Properties predicted by machine learning.

- Os3W in contact with ZrO2: ML-DFT (r2SCAN) (remark: a learned potential made the glass; this method failed a lab check) metal gate effective work function 4.4 eV
- RuW in contact with SiO2: ML-DFT (r2SCAN) (remark: a learned potential made the glass; this method failed a lab check) metal gate effective work function 4.2 eV